Surrogate-model predictions

When lithium substituting for silicon beside gallium on the silicon site in 4H-SiC is calculated with ML-estimated HSE06 (remark: shallow levels aren't counted), the -1/-2 level, VBM-referenced is 1.14 eV.